According to ML-HSE06, P on S's site in GeS2 (space group P42/nmc) (remark: further charges may be stable) has a transition level above valence band (+1/0) of 1.11 eV.
At the ML-r2SCAN+rVV10 level, La-Ba-O glass (cation ratio La:Ba = 52:48) (remark: a learned potential made the glass) shows a Young's modulus of 49.2 GPa.
At the ML-HSE06 level, La2Y2ScAlB2O12 (space group R-3) shows a predicted band gap of 6.11 eV.
According to ML-RPBE, the (110) surface of Nb3Zn2N (space group P4132) has an adsorption energy of H by RPBE of -1.00 eV.